Estimated by a model fitted to DFT

Ag on Si's site next to Se on Si's site in silicon was studied in ML-HSE06, where its binding energy (positive if they attract) (Ag_Si(-1) + Se_Si(0) → Ag_Si–Se_Si(-1)) equals 2.07 eV.
Within estimated HSE06, a nearest-neighbor pair of Y on the In site and Sc substituting for In in CuAu-I ordered InGaAs2 [P-4m2] (an ordered alloy) is found to have a binding energy for E_F pinned at the conduction band's bottom of -0.01 eV.
Within ML-HSE06, the nearest-neighbour pair of substitutional O on the N site and substitutional Sb on the Si site in sinoite (Si2N2O) is found to have a stabilization energy of the pair in O_N(+1) + Sb_Si(+1) → O_N–Sb_Si(+2) of -0.9 eV.
Migration of interstitial Sn in Sc2O3 [Ia-3] (bixbyite, charge 0) was studied in estimated r2SCAN, where its long-range migration barrier equals 1.2 eV.
Within surrogate HSE06, interstitial C next to interstitial K in 4H-SiC (remark: shallow levels aren't counted) is found to have a (+3/+2) level measured from the valence band maximum of 0.28 eV.
Sulfur in place of one oxygen atom paired with a Sb_Zn substitution in wurtzite ZnO [P63mc] was studied in estimated HSE06 (remark: shallow levels aren't counted), where its charge transition level (+2/+1) below the conduction band minimum equals 0.93 eV.
A La atom occupying a Ga site beside La on the Ga site in wurtzite GaN was studied in estimated HSE06, where its binding energy with the Fermi level at the conduction band's bottom equals -0.04 eV.
Interstitially diffusing Ar carrying total charge 0 in CdTe [F-43m] (zinc-blende) was studied in ML-predicted r2SCAN, where its diffusion barrier equals 0.79 eV.
Within surrogate HSE06, a Lu atom occupying a Hf site paired with an extra, interstitial Na atom in monoclinic HfO2 is found to have a defect-pair binding energy for Lu_Hf(-1) + Na_i(0) → Lu_Hf–Na_i(-1) of 0.19 eV.
K at a site normally held by In paired with substitutional Zr on the In site at nearest-neighbour distance in bixbyite In2O3 was studied in surrogate HSE06 (remark: shallow levels aren't counted), where its ε(0/-1) − E_V equals 0.73 eV.
S in place of one Ge atom paired with Sn at a Ge site in SiGe, ordered as zinc blende (the real alloy is random) was studied in ML-predicted HSE06, where its binding energy (positive if they attract) (Fermi level at the valence band's top) equals 0.06 eV.
Mg in place of one Si atom next to Nb substituting for Si in α-quartz SiO2 was studied in ML-predicted HSE06, where its association energy for Mg_Si(-2) + Nb_Si(0) → Mg_Si–Nb_Si(-2) equals 0.35 eV.
Te_O–V_O pair in charge state 0 in Al2O3 [R-3c] (corundum) was studied in estimated r2SCAN, where its diffusion barrier equals 5 eV.
Within surrogate HSE06, Cl on As's site next to In on Ga's site in zinc-blende GaAs [F-43m] (remark: shallow levels aren't counted) is found to have a +2/0 level relative to the VBM of 0.89 eV.
Carbon replacing a germanium atom paired with antimony at a germanium site in diamond-cubic Ge [Fd-3m] was studied in ML-estimated HSE06 (remark: shallow levels aren't counted), where its ε(0/-1) − E_V equals 0.67 eV.
Within ML-estimated HSE06, a Na_i interstitial beside interstitial Be in rutile GeO2 is found to have an energy gain upon Be_i(+2) + Na_i(+1) + 2 e⁻ → Be_i–Na_i(+1) of 0.08 eV.